Mg3AsS4 (P-43m) | ML-DFT (r2SCAN) (remark: without LO-TO splitting) | top optical phonon: 351 cm-1
Cd(0001) bonded to BaO-terminated BaZrO3(001) | ML-r2SCAN+rVV10 with HSE06 band edges | electron barrier: 1.84 eV
ZrTiNi2Te6 (No. 148) | ML-r2SCAN+D4 | energy of formation: -0.58 eV/atom
Na3Li2Br5 (No. 160) | ML-r2SCAN and r2SCAN+rVV10 | static permittivity: 7.8